Estimated by a model fitted to DFT

Crystal, Symmetry, System, Method, Result
zinc-blende SiGe, F-43m, "Be on Ge's site next to Ga on Si's site, an ordered alloy", ML-HSE06, binding energy (positive if they attract) (between neutral defects) -0.2 eV
4H-carborundum, -, O–Be defect pair (O_C–Be_i), ML-HSE06, binding energy (positive if they attract) (between neutral defects) 1.34 eV
indium gallium zinc oxide, "P2/m, No. 10", "Zr–Zr defect pair (Zr_In–Zr_Zn), ordered alloy structure", ML-HSE06, binding energy (positive if they attract) (between neutral defects) -0.32 eV
rutile GeO2, P42/mnm, Na on Ge's site next to interstitial N, ML-estimated HSE06, binding energy (positive if they attract) (Na_Ge(-1) + N_i(+1) → Na_Ge–N_i(0)) 2.81 eV
hafnium dioxide, "Pca21, No. 29", Ta–K defect pair (Ta_Hf–K_i), ML-HSE06, binding energy (positive if they attract) (Ta_Hf(-3) + K_i(+1) → Ta_Hf–K_i(-2)) 1.21 eV
ordered Hf0.5Zr0.5O2, "Pc, No. 7", "Be–La defect pair (Be_Zr–La_Hf), ordered alloy structure", ML-predicted HSE06, binding energy (positive if they attract) (Be_Zr(+1) + La_Hf(-1) → Be_Zr–La_Hf(0)) 1.61 eV
alpha-Al2O3, R-3c, F on O's site next to Li on Al's site, ML-estimated HSE06, binding energy (positive if they attract) (F_O(+1) + Li_Al(+1) → F_O–Li_Al(+2)) 0.37 eV
wurtzite gallium(III) nitride, -, Ca–Na defect pair (Ca_Ga–Na_i), surrogate HSE06, binding energy (positive if they attract) (between neutral defects) 3.32 eV
tungstenite (tungsten disulphide), "P63/mmc, No. 194", Ca–Na defect pair (Ca_W–Na_W), ML-HSE06, binding energy (positive if they attract) (Ca_W(0) + Na_W(-1) → Ca_W–Na_W(-1)) 1.92 eV
diamond cubic elemental silicon, "Fd-3m, No. 227", P–Si defect pair (P_Si–Si_i), estimated HSE06, binding energy (positive if they attract) (P_Si(+1) + Si_i(-1) + e⁻ → P_Si–Si_i(-1)) 1.51 eV
molybdenite (molybdenum(IV) sulfide), "P63/mmc, No. 194", Ag–vacancy defect pair (Ag_Mo–V_Mo), estimated HSE06, binding energy (positive if they attract) (Ag_Mo(-1) + v_Mo(-1) → Ag_Mo–v_Mo(-2)) 1.43 eV
2H-tungsten(IV) selenide, -, Ba incorporated on the W sublattice neighboring an interstitial vanadium atom, surrogate HSE06, binding energy (positive if they attract) (Fermi level at mid-gap) 1.69 eV
calcium difluoride, "Fm-3m, No. 225", W–Li defect pair (W_Ca–Li_i), surrogate HSE06, binding energy (positive if they attract) (between neutral defects) 1.96 eV
bixbyite In2O3, Ia-3, Sc on In's site next to Sr on In's site, estimated HSE06, binding energy (positive if they attract) (Fermi level at the host's own trapped hole's level) 0.24 eV
w-aluminium nitride, -, Hf–Na defect pair (Hf_Al–Na_i), ML-estimated HSE06, binding energy (positive if they attract) (Hf_Al(-1) + Na_i(+1) → Hf_Al–Na_i(0)) 1.3 eV
rhombohedral LaAlO3, R-3c, C on O's site next to interstitial O, ML-HSE06, binding energy (positive if they attract) (between neutral defects) 2.32 eV